Approximate values from a learned model for real and hypothetical materials (not simulated directly):

Calculations on Ba3Ir4 (R-3) with ML-DFT-r2SCAN yield an estimated band gap of 0.00 eV.
Calculations on the PtGa2/In2AsP (110) contact with ML-r²SCAN with HSE06 band edges (remark: this method failed a lab check) yield an electron barrier of 0.01 eV.
With ML-DFT-r2SCAN, we obtain for CaTm2S4 (Pnma) (at 300 K) an isotopically pure lattice thermal conductivity of 3.02 W/(m K).
Calculations on Cs2Rb4Rh12Se14S7 (R3m) with ML-r²SCAN+rVV10 yield an estimated band gap of 0.77 eV.